1. Hf8N (hafnium nitride) [No. 10], (10-1) surface: ML-DFT-r2SCAN E_vac − E_F 3.74 eV
2. TiGe2O4 [No. 55]: ML-r²SCAN+rVV10 bulk modulus 55 GPa
3. amorphous SiO2/HfO2 with a mixed-oxide dipole layer (75% Pr, 25% Ti): ML-DFT-r2SCAN (remark: a learned potential made the glass; this method failed a lab check; the HfO2 is largely crystalline) ΔVt -0.460 V
4. double-layer BiSe2: ML-r²SCAN+rVV10 (remark: this method failed a lab check) work of adhesion (W_ad) 0.338 J/m^2
5. RbTlS2 (rubidium thallium sulfide) [No. 11], (001) surface, from the bulk band edges: ML-DFT-HSE06 ionization energy 4.33 eV
6. Al-V-Cu compound Al4V8Cu3 [No. 148]: ML-DFT-r2SCAN bulk modulus 133 GPa
7. Ba2ZnSbS5 [No. 36]: ML-r²SCAN+rVV10 plasma frequency 1.53 eV
8. TiAl2/ZnO(0001): ML-r²SCAN with HSE06 band edges (remark: this method failed a lab check) electron injection barrier -0.80 eV
9. BaMn(PO4)2 [No. 83]: ML-r²SCAN+U and HSE06 static ε_r 10.3
10. Zr-Ag-Au compound ZrAgAu [No. 11]: ML-DFT-r2SCAN ΔH_f -0.38 eV/atom
11. Y6Sn2SeN [No. 225]: ML-DFT-r2SCAN plasma frequency 3.71 eV
12. KPb2P5O15 [Pc]: ML-DFT-r2SCAN elastic shear modulus 22.5 GPa